# A fitted model's guesses for real and hypothetical materials (not first-principles results)

[ML-HSE] B3O4Cl [#63], N dopant on an O site (remark: further charges may be stable): transition level ε(0/-) measured from the VBM = 2.64 eV
[ML-HSE] amorphous Al0.96Mg0.04O1.21N0.18 (remark: a learned potential made the glass): predicted bandgap energy with band tails included = 4.27 eV
[ML-r²SCAN] Mg5Cu3O [#193]: modulus of elasticity in shear = 37.8 GPa
[ML-r²SCAN on a learned potential's paths] ZnS (zinc sulphide) [#216], Zn vacancy hopping, ion charge: 2, path: the easiest: migration barrier E_m = 1.24 eV
[ML-r²SCAN+rVV10] Nb2GaS2 bilayer (remark: this method failed a lab check): ideal work of separation = 0.407 J m⁻²
[ML-r²SCAN+U] Li7VCr7O16 [#122]: ΔE_f = -2.41 eV atom⁻¹
[ML-r²SCAN+rVV10 with HSE06 band edges] interface between Ru(0001) and wurtzite-structured BeO(10−10): electron Schottky barrier = 5.49 eV
[ML-r²SCAN with HSE06 band edges] LiNbO3 (lithium niobate) [#148], Nb-site vacancy (remark: further charges may be stable): transition level ε(0/-) measured from the VBM = 2.51 eV
[ML-r²SCAN+rVV10] SnY2Se2O2 [#10] (remark: without LO-TO splitting): ω_max(Γ) = 523 cm⁻¹
[ML-r²SCAN] Sc12Co6In [#204], (411)-oriented surface: specific surface energy = 1.54 J m⁻²
[ML-r²SCAN] WIr3 on a H-terminated diamond(110) substrate: interfacial energy per unit area (γ_int) = 2.08 J m⁻²
[ML-r²SCAN] InRhS4 [#14]: modulus of elasticity in shear = 54 GPa
[ML-r²SCAN] Sr12SbPt3Au3 [Cm]: predicted band-gap energy = 0.00 eV
[ML-r²SCAN+rVV10] amorphous (In2O3)0.382(Al2O3)0.145(SiO2)0.275(SnO2)0.198 (remark: a learned potential made the glass): energy of formation = -2.26 eV atom⁻¹
[ML-r²SCAN] amorphous ZrO2–SiO2–GeO2 (59 mol% ZrO2, 24 mol% SiO2, 17 mol% GeO2) (remark: a learned potential made the glass): static relative permittivity = 13.9
[ML-r²SCAN] Sc8Ag [I4/mmm]: free-carrier plasma frequency = 2.02 eV
[ML-DD-RSH-CAM] CuMg2GaSe4 [#121], N dopant on a Se site (remark: further charges may be stable): transition level ε(0/-) measured from the VBM = 1.65 eV
[ML-r²SCAN] Zr2Si on a CdZnTe2(110) substrate: interfacial energy per unit area (γ_int) = 0.67 J m⁻²
[ML-r²SCAN with HSE06 band edges] Al4TiO8 [#12], vanadium dopant on a Ti site (remark: further charges may be stable): transition level ε(+/0) measured from the VBM = 1.93 eV
[ML-r²SCAN+rVV10 with HSE06 band edges] film of FeNi3(100) on CaS(100) (remark: this method failed a lab check): electron Schottky barrier = 0.59 eV
[ML-GGA-PBEsol] Be3Sc6N8 [#164], (0001)-oriented surface: work function Φ = 4.08 eV
[ML-r²SCAN] Y4Zr2VSb7Ru2 [#166]: predicted band-gap energy = 0.00 eV
[ML-r²SCAN] Ti2NiB2 [Cmmm], (100) surface: work function Φ = 4.25 eV
[ML-r²SCAN] K2Mg3Mo6S16 [#164]: bulk modulus = 35.2 GPa